Estimates for ideal, clean interfaces

P6$_{3}$/mmc Co(10$\bar{1}$0) deposited on Cmc2$_{1}$ WP$_{2}$(021) / ML-estimated r2SCAN+rVV10 / interface separation energy: 3.1 J/m²